Estimates for ideal, clean interfaces

surrogate r²SCAN+rVV10 predicts that cubic Cr$_{3}$Si(110)/monoclinic SrNb$_{2}$O$_{6}$(010) (remark: this method failed a lab check: work of separation) has a W$_{sep}$ of 2.62 J/m².

surrogate r²SCAN+rVV10 predicts that monoclinic Ni$_{5}$Ge$_{3}$(100)/trigonal Sc$_{2}$C(01$\bar{1}$1) has a W$_{sep}$ of 3.36 J/m².

surrogate r²SCAN+rVV10 predicts that orthorhombic ZrSi$_{2}$(001)/tetragonal Sn(110) has a W$_{sep}$ of 1.56 J/m².

surrogate r²SCAN+rVV10 gives rhombohedral MoB$_{2}$(10$\bar{1}$1)/orthorhombic Nb$_{3}$B$_{4}$(001) a W$_{sep}$ of 4.7 J/m².

surrogate r²SCAN+rVV10 gives hexagonal WC(10$\bar{1}$0)/tetragonal MgF$_{2}$(100) (remark: this method failed a lab check: work of separation) a W$_{sep}$ of 0.48 J/m².

surrogate r²SCAN+rVV10 gives TaN(11$\bar{2}$0) (P$\bar{6}$2m)/hexagonal NbN(10$\bar{1}$0) a W$_{sep}$ of 2.34 J/m².

surrogate r²SCAN+rVV10 predicts that hexagonal Pt$_{2}$B(0001)/cubic Ni(110) has a W$_{sep}$ of 3.99 J/m².

surrogate r²SCAN+rVV10 gives P4/mmm FePt(001) on Pm-3n V3Sb(100) a W$_{sep}$ of 4.64 J/m².

surrogate r²SCAN+rVV10 gives cubic Al(100)/cubic Li$_{2}$Te(110) (remark: this method failed a lab check: work of separation) a W$_{sep}$ of 0.43 J/m².

surrogate r²SCAN+rVV10 predicts that cubic TaN(100)/tetragonal Ba$_{3}$SiO$_{5}$(001) (remark: this method failed a lab check: work of separation) has a W$_{sep}$ of 1.41 J/m².

surrogate r²SCAN+rVV10 predicts that I4/mmm In(110) on P3121 BaZnO2(01-12) (remark: this method failed a lab check: work of separation) has a W$_{sep}$ of 0.89 J/m².

surrogate r²SCAN+rVV10 predicts that orthorhombic AgCuS(100)/rhombohedral KYS$_{2}$(0001) has a W$_{sep}$ of 0.58 J/m².

surrogate r²SCAN+rVV10 predicts that cubic Ac(111)/monoclinic Al$_{2}$O$_{3}$(100) (remark: this method failed a lab check: work of separation) has a W$_{sep}$ of 0.63 J/m².

surrogate r²SCAN+rVV10 gives rhombohedral RbHoS$_{2}$(10$\bar{1}$4)/monoclinic As$_{2}$Se$_{3}$(010) a W$_{sep}$ of 0.34 J/m².

surrogate r²SCAN+rVV10 gives cubic GdSb(100)/cubic GeTe(110) (remark: this method failed a lab check: work of separation) a W$_{sep}$ of 0.81 J/m².

surrogate r²SCAN+rVV10 predicts that P63/mmc Zn(0001) on F-43m AlAs(110) (remark: this method failed a lab check: work of separation) has a W$_{sep}$ of 0.7 J/m².

surrogate r²SCAN+rVV10 predicts that orthorhombic TiGe$_{2}$(010)/cubic Al(111) has a W$_{sep}$ of 2.03 J/m².

surrogate r²SCAN+rVV10 predicts that cubic HfB$_{12}$(100)/rhombohedral Ti$_{2}$O$_{3}$(01$\bar{1}$2) has a W$_{sep}$ of 2.79 J/m².

surrogate r²SCAN+rVV10 predicts that Pt(111) on top of CoSi$_{2}$(110) (remark: this method has passed no lab check, and failed one on pairs that react) has a W$_{sep}$ of 4.44 J/m².

surrogate r²SCAN+rVV10 gives tetragonal MoSi$_{2}$(001)/cubic Co$_{2}$FeAl(100) a W$_{sep}$ of 4.61 J/m².

surrogate r²SCAN+rVV10 gives Cmcm CaAg(010) on Fm-3m PtSn2(111) a W$_{sep}$ of 1.69 J/m².

surrogate r²SCAN+rVV10 gives cubic YbHg(110)/orthorhombic NiSi(001) a W$_{sep}$ of 2.36 J/m².

surrogate r²SCAN+rVV10 gives cubic ZrMo$_{2}$(111)/hexagonal Sc$_{2}$O$_{2}$S(0001) (remark: this method failed a lab check: work of separation) a W$_{sep}$ of 1.63 J/m².

surrogate r²SCAN+rVV10 gives F-43m CdTe(110) on Fm-3m CrN(100) a W$_{sep}$ of 0.54 J/m².

surrogate r²SCAN+rVV10 predicts that Sr(111) on top of NiGe(111) (remark: this method has passed no lab check, and failed one on pairs that react) has a W$_{sep}$ of 1.92 J/m².

surrogate r²SCAN+rVV10 gives cubic VTc(110)/cubic Pb(111) a W$_{sep}$ of 2.47 J/m².

surrogate r²SCAN+rVV10 gives orthorhombic Nb$_{2}$B$_{3}$(010)/monoclinic Ba$_{3}$P$_{14}$(010) (remark: this method failed a lab check: work of separation) a W$_{sep}$ of 2.47 J/m².

surrogate r²SCAN+rVV10 gives Ag(111) on Ti-ended Ti3AlC2(0001) (312 MAX structure) (remark: this method has passed no lab check, and failed one on pairs that react) a W$_{sep}$ of 3.29 J/m².

surrogate r²SCAN+rVV10 predicts that hexagonal TaSi$_{2}$(0001)/monoclinic Sc$_{2}$Si$_{2}$O$_{7}$(010) (remark: this method failed a lab check: work of separation) has a W$_{sep}$ of 1.7 J/m².

surrogate r²SCAN+rVV10 predicts that hexagonal LaGa$_{2}$(0001)/orthorhombic NiGe(001) has a W$_{sep}$ of 2.51 J/m².

surrogate r²SCAN+rVV10 gives cubic InAs(100)/rhombohedral KBiS$_{2}$(10$\bar{1}$4) a W$_{sep}$ of 0.68 J/m².

surrogate r²SCAN+rVV10 gives cubic BP(110)/cubic AgI(110) a W$_{sep}$ of 0.62 J/m².